# Approximate values from a learned model for materials that may not exist (not simulated directly)

| formula | method | remark | Schottky barrier height for electrons [eV] |
|---|---|---|---|
| monolayer PtS2 on Mo(111) | ML-r2SCAN+rVV10 with HSE06 band edges | this method failed a lab check | 1.7 |
| α-In₂Se₃ monolayer (tetrahedral In down) on a NiSi₂ (110) electrode | ML-r2SCAN+rVV10 with HSE06 band edges | this method failed a lab check | 0.6 |
| SnS monolayer on a Nb (110) electrode | ML-r2SCAN+rVV10 with HSE06 band edges | this method failed a lab check | 0.9 |
| Bi₂Se₃ monolayer on a ZrC (100) electrode | ML-r2SCAN+rVV10 with HSE06 band edges | this method failed a lab check | -0.8 |
| arsenene monolayer on a PdBi₂ electrode | ML-r2SCAN+rVV10 with HSE06 band edges | this method failed a lab check | 0.5 |
| BiOBr monolayer on a PdBi₂ electrode | ML-r2SCAN+rVV10 with HSE06 band edges | this method failed a lab check | -0.4 |
| GaS monolayer on an Al (111) electrode | ML-r2SCAN+rVV10 with HSE06 band edges | this method failed a lab check | 0.6 |
| antimonene monolayer on a Co (0001) electrode | ML-r2SCAN+rVV10 with HSE06 band edges | this method failed a lab check | 0.8 |
| SnS₂ monolayer on an Ag (111) electrode | ML-r2SCAN+rVV10 with HSE06 band edges | this method failed a lab check | 0.1 |
| monolayer WSSe (Se side down) on VTe2 | ML-r2SCAN+rVV10 with HSE06 band edges | this method failed a lab check | 1.5 |
| phosphorene monolayer on a Pt₃Sn (111) electrode | ML-r2SCAN+rVV10 with HSE06 band edges | this method failed a lab check | 0.4 |
| GeSe monolayer on an Au (100) electrode | ML-r2SCAN+rVV10 with HSE06 band edges | this method failed a lab check | 1.0 |
| GaTe monolayer on a W (111) electrode | ML-r2SCAN+rVV10 with HSE06 band edges | this method failed a lab check | 1.1 |
| ZrS₃ monolayer on an Al (110) electrode | ML-r2SCAN+rVV10 with HSE06 band edges | this method failed a lab check | 0.1 |
| MoSi₂N₄ monolayer on a TiC (100) electrode | ML-r2SCAN+rVV10 with HSE06 band edges | this method failed a lab check | 0.8 |
| BiOI monolayer on a graphite electrode | ML-r2SCAN+rVV10 with HSE06 band edges | this method failed a lab check | -0.1 |
| monolayer PbI2 on Bi(01-12) | ML-r2SCAN+rVV10 with HSE06 band edges | this method failed a lab check | -0.1 |
| ZrS₃ monolayer on a PdBi₂ electrode | ML-r2SCAN+rVV10 with HSE06 band edges | this method failed a lab check | 0.1 |
| TiS₃ monolayer on an Al (111) electrode | ML-r2SCAN+rVV10 with HSE06 band edges | this method failed a lab check | 0.2 |
| InSe monolayer on a Pd (100) electrode | ML-r2SCAN+rVV10 with HSE06 band edges | this method failed a lab check | 0.6 |
| PdS₂ monolayer on a TaC (100) electrode | ML-r2SCAN+rVV10 with HSE06 band edges | this method failed a lab check | 0.6 |
| SnS₂ monolayer on an Al (111) electrode | ML-r2SCAN+rVV10 with HSE06 band edges | this method failed a lab check | 0.9 |
| MoSi₂N₄ monolayer on a Td-MoTe₂ electrode | ML-r2SCAN+rVV10 with HSE06 band edges | this method failed a lab check | 1.0 |
| arsenene monolayer on a Cu (100) electrode | ML-r2SCAN+rVV10 with HSE06 band edges | this method failed a lab check | 0.7 |